A fitted model's guesses for possibly hypothetical materials (not calculations).

I-4 InPS4(100) on F-43m CdS(110) | ML-r2SCAN+rVV10 | interface dipole potential step ΔV 0.1 eV
MoSi2(001)/CsF(100) junction | ML-r2SCAN+rVV10 | interface dipole potential step ΔV 1.7 eV
Fm-3m Cu(100) on P42/mnm FeGa3(001) | ML-r2SCAN+rVV10 | interface dipole potential step ΔV 0.3 eV
F-43m YNiSb(110) on P42/mnm SnO2(100) | ML-r2SCAN+rVV10 | interface dipole potential step ΔV -2.2 eV